Estimated by a model fitted to DFT

monoclinic HfO2, Mo on Hf's site next to Sn on Hf's site
functional: ML-predicted HSE06
remark: shallow levels aren't counted
energy of the -2/-3 transition above the valence band top: 5.02 eV